Neural-network predictions for known or invented materials (not first-principles results):

ML-r²SCAN+rVV10 with HSE06 band edges run on NiAl(110) on rutile-type TiO2(100) finished: electron barrier = 0.3 eV
ML-DFT (r2SCAN) run on Tl4RaSe7 (010) surface [Pmn21, orthorhombic] finished: surface energy = 0.2 J/m2
ML-DFT (r2SCAN) run on a-Nb-B (12 at.% B, balance Nb) (remark: a learned potential made the glass) finished: density = 8.0 g/cm³
ML-r²SCAN with HSE06 band edges run on β-Ga2O3(001) covered by Pd5In3 (remark: this method failed a lab check) finished: electron barrier = 1.1 eV